Values estimated by a neural network for possibly hypothetical materials:

When amorphous silicon aluminum titanium oxide (Al/(Si+Al+Ti) = 0.33, Ti/(Si+Al+Ti) = 0.12) is calculated with ML-r2SCAN with HSE06's shift (remark: a learned potential made the glass; this method failed a lab check), the estimated Tauc gap is 4.51 eV. When amorphous silicon aluminum lithium oxide (Al/(Si+Al+Li) = 0.2, Li/(Si+Al+Li) = 0.11) is calculated with ML-r2SCAN with HSE06's shift (remark: a learned potential made the glass; this method failed a lab check), the estimated Tauc gap is 6.91 eV. When amorphous Si91Ta9 oxynitride with 35% N is calculated with ML-r2SCAN with HSE06's shift (remark: a learned potential made the glass; this method failed a lab check), the estimated Tauc gap is 4.09 eV. We ran ML-r2SCAN with HSE06's shift on amorphous Ge22As9In69 (remark: a learned potential made the glass; this method failed a lab check) and found that its estimated Tauc gap is 0.42 eV. When amorphous Ge–Te–Se (40 at.% Ge, 7 at.% Te and 53 at.% Se) is calculated with ML-r2SCAN with HSE06's shift (remark: a learned potential made the glass; this method failed a lab check), the estimated Tauc gap is 1.12 eV. We ran ML-r2SCAN with HSE06's shift on amorphous aluminum zirconium oxide (Zr/(Al+Zr) = 0.07) (remark: a learned potential made the glass; this method failed a lab check) and found that its estimated Tauc gap is 5.70 eV. When amorphous Pt69Al31 oxide is calculated with ML-r2SCAN with HSE06's shift (remark: a learned potential made the glass; this method failed a lab check), the estimated Tauc gap is 3.78 eV. We ran ML-r2SCAN with HSE06's shift on amorphous Ti69Hf31 oxide (remark: a learned potential made the glass; this method failed a lab check) and found that its estimated Tauc gap is 4.11 eV. When amorphous ZrLuON (32.4 at.% Zr, 7.1 at.% Lu, 30.2 at.% O and 30.2 at.% N) is calculated with ML-r2SCAN with HSE06's shift (remark: a learned potential made the glass; this method failed a lab check), the estimated Tauc gap is 3.00 eV. We ran ML-r2SCAN with HSE06's shift on amorphous Ge–Se (64 at.% Ge and 36 at.% Se) (remark: a learned potential made the glass; this method failed a lab check) and found that its estimated Tauc gap is 0.54 eV. We ran ML-r2SCAN with HSE06's shift on amorphous Sb42Si16Te42 (remark: a learned potential made the glass; this method failed a lab check) and found that its estimated Tauc gap is 0.58 eV. We ran ML-r2SCAN with HSE06's shift on amorphous Si93La7 oxynitride with 81% N (remark: a learned potential made the glass; this method failed a lab check) and found that its estimated Tauc gap is 4.62 eV.